Estimated by a model fitted to DFT

Fd-3m PrPt₂ (100)/R-3 yttrium iodide (0001) interface / ML-predicted r2SCAN+rVV10 (remark: this method failed a lab check: work of separation) / ideal work of separation: 0.63 J/m2
Fm-3m calcium (111)/Fm-3m cobalt disilicide (111) interface / ML-predicted r2SCAN+rVV10 / ideal work of separation: 3.08 J/m2
I4/mcm cobalt distannide (100)/P2₁/c Pd₇Se₂ (100) interface / ML-predicted r2SCAN+rVV10 / ideal work of separation: 2.66 J/m2
P6/mmm BaAg₅ (10-10)/Pm-3m NbIr₃ (100) interface / ML-predicted r2SCAN+rVV10 / ideal work of separation: 2.93 J/m2
Pnma diniobium carbide (100)/P6/mmm zirconium diboride (10-11) interface / ML-predicted r2SCAN+rVV10 / ideal work of separation: 3.22 J/m2
P6₃/mmc Ti₂InN (0001)/Immm K₂PtS₂ (001) interface / ML-predicted r2SCAN+rVV10 (remark: this method failed a lab check: work of separation) / ideal work of separation: 0.46 J/m2
P-3m1 thulium oxysulfide (0001)/F-43m silicon carbide (100) interface / ML-predicted r2SCAN+rVV10 / ideal work of separation: 2.35 J/m2
P-4m2 HgCdTe₂ (100) [zincblende (110)]/R-3m calcium cyanamide (01-12) interface / ML-predicted r2SCAN+rVV10 / ideal work of separation: 0.33 J/m2
Cmcm barium zinc oxysulfide (001)/P6₃mc zinc sulfide (0001)A interface / ML-predicted r2SCAN+rVV10 / ideal work of separation: 0.75 J/m2
K(110) on LiF(110) (rock salt structure) / ML-predicted r2SCAN+rVV10 (remark: this method failed a lab check: a work of adhesion's change between two substrates) / ideal work of separation: 0.32 J/m2
Pm-3m TiRe (110)/Fd-3m LiGa (110) interface / ML-predicted r2SCAN+rVV10 / ideal work of separation: 3.52 J/m2
I-42d zinc tin antimonide (110)/I-42d silver aluminum telluride (110) interface / ML-predicted r2SCAN+rVV10 / ideal work of separation: 1 J/m2
C2/m TaAs2(10-1) on Fm-3m TaN(100) / ML-predicted r2SCAN+rVV10 / ideal work of separation: 1.73 J/m2
P2₁3 cobalt monosilicide (110)/Fm-3m cadmium fluoride (110) interface / ML-predicted r2SCAN+rVV10 (remark: this method failed a lab check: work of separation) / ideal work of separation: 1.03 J/m2
Sr(111) on Al2O3(11−20) (corundum structure) / ML-predicted r2SCAN+rVV10 (remark: this method failed a lab check: a work of adhesion's change between two substrates) / ideal work of separation: 1.25 J/m2
P6₃/mmc magnesium (0001)/P-3m1 magnesium bromide (0001) interface / ML-predicted r2SCAN+rVV10 (remark: this method failed a lab check: work of separation) / ideal work of separation: 0.15 J/m2
Fm-3m diiridium phosphide (100)/Fm-3m rhodium (111) interface / ML-predicted r2SCAN+rVV10 / ideal work of separation: 4.93 J/m2
C2/m Ta2Te3(20-1) on I-42d CuInSe2(110) / ML-predicted r2SCAN+rVV10 (remark: this method failed a lab check: work of separation) / ideal work of separation: 0.24 J/m2
P4/mmm Ba₂Nb₅O₉ (001)/I-43d Cu₁₅Si₄ (100) interface / ML-predicted r2SCAN+rVV10 / ideal work of separation: 1.28 J/m2
ruthenium aluminide (110)–Sr-terminated orthorhombic perovskite-type strontium stannate (010) interface / ML-predicted r2SCAN+rVV10 (remark: this method failed a lab check: a work of adhesion's change between two substrates) / ideal work of separation: 0.91 J/m2
P4/mmm iron palladium (101)/Fm-3m calcium (100) interface / ML-predicted r2SCAN+rVV10 / ideal work of separation: 2.43 J/m2
P4₂/mnm magnesium hydride (101)/F-43m gallium nitride (110) interface / ML-predicted r2SCAN+rVV10 / ideal work of separation: 2.05 J/m2
C2/c Cu₆Sn₅ (100)/R-3 Mo₃Te₄ (11-20) interface / ML-predicted r2SCAN+rVV10 / ideal work of separation: 0.96 J/m2
Fddd titanium disilicide (111)/Pmmn Ag₃Sn (100) interface / ML-predicted r2SCAN+rVV10 / ideal work of separation: 1.48 J/m2
F-43m boron nitride (111)A/P-3c1 Mg₄Ta₂O₉ (0001) interface / ML-predicted r2SCAN+rVV10 / ideal work of separation: 2.63 J/m2
Fm-3m cobalt disilicide (111)/P6₃/m silicon nitride (0001) interface / ML-predicted r2SCAN+rVV10 (remark: this method failed a lab check: work of separation) / ideal work of separation: 3.47 J/m2
Fm-3m Co2MnSi(110) on Fm-3m Xe(100) / ML-predicted r2SCAN+rVV10 (remark: this method failed a lab check: work of separation) / ideal work of separation: 0.3 J/m2
F-43m boron arsenide (111)A/P6₃/mmc tungsten diselenide (0001) interface / ML-predicted r2SCAN+rVV10 / ideal work of separation: 0.36 J/m2
P-6m2 LiPd (10-11)/Pm-3m TaIr₃ (111) interface / ML-predicted r2SCAN+rVV10 / ideal work of separation: 3.65 J/m2
Fd-3m HfMo₂ (110)/P6/mmm titanium diboride (10-11) interface / ML-predicted r2SCAN+rVV10 / ideal work of separation: 4.49 J/m2
Pm-3m Pd₃Sn (111)/I4/mmm protactinium (110) interface / ML-predicted r2SCAN+rVV10 / ideal work of separation: 3.65 J/m2
P42/mnm CoGa3(100) on Fm-3m MgO(100) / ML-predicted r2SCAN+rVV10 (remark: this method failed a lab check: work of separation) / ideal work of separation: 0.66 J/m2